Machine-learning estimates, not calculations

Formula, Functional, Remark, Result
P63/mmc Al5C3N(0001)/P-3m1 CaMg2As2(0001) junction, estimated r²SCAN+rVV10, -, work of separation per unit area 0.65 J m⁻²
Fm-3m Ag(110)/Fm-3m Co2FeAl(100) junction, estimated r²SCAN+rVV10, -, work of separation per unit area 2.91 J m⁻²
Fm-3m Cu(110) on Ia-3 Mg3P2(110), estimated r²SCAN+rVV10, this method failed a lab check: work of separation, work of separation per unit area 1.86 J m⁻²
I4/mmm TaNi2(110)/Cmcm Nb2B3(010) junction, estimated r²SCAN+rVV10, -, work of separation per unit area 4.4 J m⁻²
Sn(100)/CoO-terminated PtCoO2(01−11), estimated r²SCAN+rVV10, "this method has passed no lab check, and failed one on pairs that react", interface separation energy 1.93 J m⁻²
P4/mmm TiAl(101)/Fm-3m Cs2TeBr6(111) junction, estimated r²SCAN+rVV10, this method failed a lab check: work of separation, work of separation per unit area 1.13 J m⁻²
Pm-3m HfIr3(100) on Fm-3m YP(100), estimated r²SCAN+rVV10, -, work of separation per unit area 4.51 J m⁻²
I4/mcm CuAl2(101) on Cmce KO(111), estimated r²SCAN+rVV10, this method failed a lab check: work of separation, work of separation per unit area 0.48 J m⁻²
P63/mmc Ti2GaC(0001)/P-43m Cu3NbS4(110) junction, estimated r²SCAN+rVV10, this method failed a lab check: work of separation, work of separation per unit area 2.72 J m⁻²
Fm-3m Pd(110)/P63/mmc RhTe(10-10) junction, estimated r²SCAN+rVV10, -, work of separation per unit area 2.54 J m⁻²
P6/mmm LaZn5(10-10)/P63/mmc Lu(10-11) junction, estimated r²SCAN+rVV10, -, work of separation per unit area 2.77 J m⁻²
Fddd TiSi2(001) on C2/c Ta2O5(100), estimated r²SCAN+rVV10, this method failed a lab check: work of separation, work of separation per unit area 1.44 J m⁻²
P42/nmc HfO2(001) on Pm-3m KZnF3(100), estimated r²SCAN+rVV10, -, work of separation per unit area 1.35 J m⁻²
Fm-3m TiN(100)/I-42d MgGeAs2(001) junction, estimated r²SCAN+rVV10, this method failed a lab check: work of separation, work of separation per unit area 1.03 J m⁻²
Fm-3m Cu(111)/P41212 TeO2(110) junction, estimated r²SCAN+rVV10, this method failed a lab check: work of separation, work of separation per unit area 0.82 J m⁻²
P3121 GaPO4(10-12)/Fm-3m CaO(100) junction, estimated r²SCAN+rVV10, -, work of separation per unit area 1.37 J m⁻²